# Neural-network predictions for possibly hypothetical materials

With ML-r2SCAN+rVV10, we obtain for amorphous Fe79Hf21 oxide (remark: a learned potential made the glass) a ΔE_f of -2.5 eV/atom.
With ML-r2SCAN+rVV10, we obtain for glassy Sc–Si–N (69 at.% Sc, 22 at.% Si and 9 at.% N, 2.732 g/cc) (remark: a learned potential made the glass) a ΔE_f of -0.5 eV/atom.
Calculations on amorphous Sn79La21 oxide with ML-r2SCAN+rVV10 (remark: a learned potential made the glass) yield a ΔE_f of -2.1 eV/atom.
With ML-r2SCAN meta-GGA, we obtain for melt-quenched amorphous Fe–Zr–B (76 at.% Fe, 11 at.% Zr and 13 at.% B) (remark: a learned potential made the glass) a ΔE_f of 0.0 eV/atom.
Calculations on glassy Ag–C–N–H (12 at.% Ag, 65 at.% C, 3 at.% N and 20 at.% H, 2.207 g/cc) with ML-r2SCAN+rVV10 (remark: a learned potential made the glass) yield a ΔE_f of 0.3 eV/atom.
With ML-r2SCAN+rVV10, we obtain for glassy zinc gallium indium oxide (Zn0.7Ga0.2In0.1O1.15) (remark: a learned potential made the glass) a ΔE_f of -1.7 eV/atom.
With ML-r2SCAN+rVV10, we obtain for glassy In–P–Se–S (19 at.% In, 24 at.% P, 35 at.% Se and 22 at.% S) (remark: a learned potential made the glass) a ΔE_f of -0.4 eV/atom.
With ML-r2SCAN+rVV10, we obtain for glassy La–Ge–Se (8 at.% La, 49 at.% Ge and 43 at.% Se) (remark: a learned potential made the glass) a ΔE_f of -0.3 eV/atom.
With ML-r2SCAN+rVV10, we obtain for glassy Ta0.62Ti0.23Bi0.15Ox (remark: a learned potential made the glass) a ΔE_f of -2.9 eV/atom.
Calculations on glassy Sn0.53Ga0.31Zr0.16Ox with ML-r2SCAN+rVV10 (remark: a learned potential made the glass) yield a ΔE_f of -2.1 eV/atom.
Calculations on glassy Al-W-O-N (cation ratio Al:W = 96:4, N/(N+O) = 0.5) with ML-r2SCAN+rVV10 (remark: a learned potential made the glass) yield a ΔE_f of -2.2 eV/atom.
Calculations on amorphous Hf47Al41Si12 oxynitride with 50% N with ML-r2SCAN+rVV10 (remark: a learned potential made the glass) yield a ΔE_f of -2.4 eV/atom.
With ML-r2SCAN+rVV10, we obtain for amorphous Ti68Nb26La6 oxide (remark: a learned potential made the glass) a ΔE_f of -3.2 eV/atom.
With ML-r2SCAN+rVV10, we obtain for glassy Ge–Sb–Te–Se (33 at.% Ge, 39 at.% Sb, 19 at.% Te and 9 at.% Se) (remark: a learned potential made the glass) a ΔE_f of 0.1 eV/atom.
With ML-r2SCAN+rVV10, we obtain for glassy Si-Hf-Al-O-N (cation ratio Si:Hf:Al = 48:35:17, N/(N+O) = 0.83) (remark: a learned potential made the glass) a ΔE_f of -1.6 eV/atom.
With ML-r2SCAN+rVV10, we obtain for amorphous S14Ge17Te69 (remark: a learned potential made the glass) a ΔE_f of 0.0 eV/atom.
Calculations on amorphous Ga29Zn28Ni24Te19 oxide with ML-r2SCAN+rVV10 (remark: a learned potential made the glass) yield a ΔE_f of -1.7 eV/atom.
Calculations on glassy W0.57Y0.43Ox with ML-r2SCAN+rVV10 (remark: a learned potential made the glass) yield a ΔE_f of -2.9 eV/atom.
Calculations on amorphous Zn72In16Pb12 oxide with ML-r2SCAN+rVV10 (remark: a learned potential made the glass) yield a ΔE_f of -1.6 eV/atom.
Calculations on melt-quenched amorphous Ni–Cu–Si (88 at.% Ni, 3 at.% Cu and 9 at.% Si) with ML-r2SCAN meta-GGA (remark: a learned potential made the glass) yield a ΔE_f of 0.0 eV/atom.
Calculations on glassy Zr0.47La0.2Ti0.18Si0.15Ox with ML-r2SCAN+rVV10 (remark: a learned potential made the glass) yield a ΔE_f of -3.5 eV/atom.
Calculations on glassy Si0.59Nb0.41Ox with ML-r2SCAN+rVV10 (remark: a learned potential made the glass) yield a ΔE_f of -2.9 eV/atom.
With ML-r2SCAN+rVV10, we obtain for glassy Zn0.54Mg0.28Al0.18Ox (remark: a learned potential made the glass) a ΔE_f of -2.2 eV/atom.
Calculations on amorphous La43Si40Ti17 oxide with ML-r2SCAN+rVV10 (remark: a learned potential made the glass) yield a ΔE_f of -3.4 eV/atom.
Calculations on amorphous Al57Y43 oxide with ML-r2SCAN+rVV10 (remark: a learned potential made the glass) yield a ΔE_f of -3.5 eV/atom.
Calculations on amorphous Ta69Si23Mg8 oxynitride with 35% N with ML-r2SCAN+rVV10 (remark: a learned potential made the glass) yield a ΔE_f of -2.3 eV/atom.
Calculations on glassy Ba–As–Te (29 at.% Ba, 54 at.% As and 17 at.% Te) with ML-r2SCAN+rVV10 (remark: a learned potential made the glass) yield a ΔE_f of -0.8 eV/atom.
Calculations on amorphous Si42Sr35Ba23 oxide with ML-r2SCAN+rVV10 (remark: a learned potential made the glass) yield a ΔE_f of -3.2 eV/atom.
With ML-r2SCAN+rVV10, we obtain for glassy Hf0.48Ta0.25Mg0.15Al0.12Ox (remark: a learned potential made the glass) a ΔE_f of -3.4 eV/atom.
Calculations on glassy W–Mo–N (46 at.% W, 22 at.% Mo and 32 at.% N) with ML-r2SCAN meta-GGA (remark: a learned potential made the glass) yield a ΔE_f of 0.0 eV/atom.
Calculations on glassy Ga–Sb–Se (10 at.% Ga, 23 at.% Sb and 67 at.% Se) with ML-r2SCAN+rVV10 (remark: a learned potential made the glass) yield a ΔE_f of -0.2 eV/atom.
With ML-r2SCAN meta-GGA, we obtain for amorphous Co27Pd38B35 (remark: a learned potential made the glass) a ΔE_f of 0.0 eV/atom.